Machine-learned estimates follow: all values approximate what the named method would give, and none is a calculation or measurement. Some random noise has been added.

For Sr on Ge's site next to interstitial Hf in rutile GeO2 (P42/mnm), the ML-estimated HSE06 hybrid DFT binding energy Eb (neutral pair from neutral constituents, energy cost of separating the pair) is about 5.6 eV.
Turning to a La_Ga-Cr_i pair in wurtzite GaN (No. 186), the ML-estimated HSE06 hybrid DFT binding energy (positive if they attract) (between neutral defects) amounts to about 0.59 eV.
Question: For the Ta_i defect at the Ni3Ge/Si(110) interface (remark: an idealized interface), what is the best-site segregation energy (interface minus semiconductor interior) in ML-estimated r2SCAN meta-GGA? Answer: -2.3 eV.
Turning to interstitial N next to interstitial Zr in zinc-blende GaP (F-43m), the ML-estimated HSE06 hybrid DFT Eb for neutral pair from neutral constituents (energy released on pairing) amounts to about 2.8 eV.
When an overlayer of NiAl(110) on ζ-Fe2N-type V2C(111) with hydrogen at 0.18 monolayer coverage at the buried interface (remark: this method has passed no lab check, and failed one on pairs that react) is treated with ML-estimated r²SCAN+rVV10, the work of adhesion (energy per area to part the interface into relaxed surfaces, leaving the impurity where the energy is lower) is 2.7 J m-2.
The ML-estimated HSE06 hybrid DFT binding energy of the complex for neutral pair from neutral constituents (positive = bound) for Co incorporated on the Ge sublattice adjacent to Re incorporated on the Ge sublattice in zinc-blende Si0.5Ge0.5 (No. 216, ordered alloy) is 0.4 eV.
Modelling substitutional antimony at the SiGe(110) face beneath a layer of Gd3Si5 (remark: an idealized interface) with ML-estimated r2SCAN meta-GGA, one finds that the interface segregation energy is -1.63 eV.
Turning to Ni on Ga's site next to interstitial C in zinc-blende GaP (F-43m), the ML-estimated HSE06 hybrid DFT binding energy (positive if they attract) (between neutral defects) amounts to about 1.6 eV.
The table lists the ML-estimated r2SCAN meta-GGA minimum segregation energy (interface minus semiconductor interior, at the most favourable site) for one palladium atom in an interstitial position at the boundary between Si(110) and a film of La (remark: an idealized interface) as -2.4 eV.
If you need the segregation energy (minimum dopant energy over interface sites minus its energy within the semiconductor) for an interface between amorphous Ga0.9Al0.1O1.5 and Si(001) containing the chromium interstitial (remark: an idealized interface; a learned potential made the glass), ML-estimated r2SCAN meta-GGA gives about -0.2 eV.
For a system consisting of substitutional selenium on the Si site where Cr3Ge meets SiGe(001) (remark: an idealized interface), the ML-estimated r2SCAN meta-GGA dopant segregation energy is -2.2 eV.
Property: binding energy (drop in energy from two distant neutral defects to one neutral pair); system: copper at a site normally held by W paired with an extra vanadium atom on the monolayer at nearest-neighbour distance in monolayer WSe2; ML-estimated HSE06 hybrid DFT value: about 3.65 eV.
At the ML-estimated HSE06 hybrid DFT level, the binding energy Eb (isolated defects minus complex) for neutral defects for the (Zr_Ge + Fe_i) complex in zinc-blende Si0.5Ge0.5 (F-43m, alloy with ordered site occupancy) is about 2.1 eV.
If ML-estimated HSE06 hybrid DFT is used for interstitial Co next to interstitial Li in diamond cubic Si (Fd-3m), the resulting complex binding energy (energy released on pairing) for neutral pair from neutral constituents is 0.99 eV.
